Estimates, from a fitted model

# ML-estimated Debye characteristic temperature [K]; ML-estimated formation enthalpy [eV/at.]; ML-estimated melting point [K]; ML-estimated linear thermal expansion coefficient [10⁻⁶/K]; ML-estimated bulk modulus [gigapascals]
InIr₆Mo₆ is 360 -0.23 2161 7.1 300
PdTaTl₅ is 120 0.01 775 19 57
Er₂Os is 200 -0.35 1776 10 90
orthorhombic B₂BaNiO₅ (Immm, #71) is 400 -2.55 1591 12 77
As₁₀Cd₆Eu₃Sr₂Zn₄ is 240 -0.73 1341 14 52
Mn2.66Rh5BP (P4/mbm) is 350 -0.53 1665 11 200
AgCd₂InSe₄ is 180 -0.58 1259 4.0 48
orthorhombic Ho₂Sb (Pnma, #62) is 230 -0.99 2197 12 69